According to ML-r2SCANh, Si$_4$N$_3$ in I2$_1$3 has a static dielectric constant of 9.7. According to ML-r2SCAN, Be2Cu3O5 in Cmmm (at 300 K) has an isotopically pure lattice thermal conductivity of 22.8 W m⁻¹ K⁻¹. At the ML-r2SCAN+rVV10 level, Ba2InGeTe5 in Cmc21 shows an E$_f$ of -1.06 eV per atom. According to ML-r2SCAN, CaRh3 in Pm-3m has a predicted VBM–CBM gap of 0.00 eV. At the ML-r2SCAN on a learned potential's paths level, Sb migration by the interstitial mechanism in Rh5Sb7 in I4mm (path: the easiest) shows a migration energy ΔE$_m$ of 0.57 eV. According to ML-r2SCAN, CsH (caesium hydride) in Fm-3m has an electronic contribution to the dielectric constant of 2.91. At the ML-HSE06 + SOC level, the junction between In$_{0.6875}$Ga$_{0.3125}$P and GaAs$_{0.875}$Sb$_{0.125}$ on a (001) In$_{0.25}$Al$_{0.75}$As substrate (remark: this method failed a lab check) shows a CBM of GaAs$_{0.875}$Sb$_{0.125}$ relative to In$_{0.6875}$Ga$_{0.3125}$P of -0.11 eV. According to ML-r2SCAN with hybrid band edges, a-Mg$_{0.6}$Sm$_{0.4}$O$_{1.2}$ deposited on 4H-SiC (remark: a learned potential made the glass; this method failed a lab check; 4f levels left out) has a CBM of Mg$_{0.6}$Sm$_{0.4}$O$_{1.2}$ relative to 4H-SiC of -0.08 eV. At the ML-r2SCAN level, AgLi$_{11}$Rh$_6$Cl$_{36}$ in P3 shows an E$_f$ of -1.27 eV per atom. According to ML-r2SCAN, Ag3Ga in Pm-3m has a compression modulus of 100 GPa. According to ML-r2SCAN+rVV10, C$_5$H$_3$BrN$_2$S in P2$_1$/c has an E$_f$ of 0.10 eV per atom. At the ML-r2SCAN+rVV10 level, BAsBr$_6$ in Pnma shows an effective hole mass of 4.4 mₑ. At the ML-r2SCAN+U and HSE06 level, Mn2Cd2SiGe3O12 in Cc shows an electronic contribution to the dielectric constant of 3.52. At the ML-r2SCAN with HSE06 band edges level, a Ti$_3$Sb/Ga$_2$AsSb(001) Schottky junction (remark: this method failed a lab check) shows an electron barrier height of 0.09 eV. According to ML-r2SCAN, SrMoO$_4$ (strontium molybdate(VI)) in I4$_1$/amd has an effective hole mass of 4.7 mₑ. At the ML-r2SCAN level, the (10-11) surface of MgNi14GePt2W in P-62m shows a work function of 4.53 eV. According to ML-r2SCAN+rVV10, a stack of two Mg$_2$Tl$_2$S$_5$ monolayers (remark: this method failed a lab check) has an ideal work of separation of 0.324 J m⁻². According to ML-r2SCAN+rVV10 with HSE06 band edges, the rutile RuO$_2$(110)/cubic Ar(111) interface (remark: this method failed a lab check) has an electron barrier height of 4.86 eV. At the ML-r2SCAN level, the (013) surface plane of MnRu$_2$O in Amm2 shows a surface formation energy of 1.77 J m⁻². At the ML-r2SCAN+rVV10 level, a stack of two VCl$_3$ monolayers (remark: this method failed a lab check) shows an ideal work of separation of 0.199 J m⁻². According to ML-HSE06, Sn$_2$O$_3$ (ditin trioxide) in P2$_1$/c has a predicted VBM–CBM gap of 2.58 eV. At the ML-r2SCAN+rVV10 level, the (21-30) surface of AlN in P63mc shows a surface formation energy of 2.77 J m⁻². At the ML-r2SCAN level, one zinc and one phosphorus atom with their lattice sites swapped in Tm$_2$Zn$_3$P$_2$ in Pbam (charge: 0) shows a close anti-site pair energy of 2.12 eV. According to ML-HSE06, a Zn substitutional on Mg in MgTiF$_6$ (magnesium fluorotitanate) in R-3 (remark: further charges may be stable) has a (0/1+) level relative to the valence band maximum of 1.51 eV.